A fitted model's guesses for possibly hypothetical materials:

Ag2Pt5In (Pbam), In and Ag on each other's sites, charge: 0 by ML-r²SCAN → formation energy of a close antisite pair 0.04 eV
SrCa4O5 (C2/m), P_O by ML-r2SCAN with HSE06 band edges (remark: further charges may be stable) → (+/0) thermodynamic transition level above the valence band edge 1.86 eV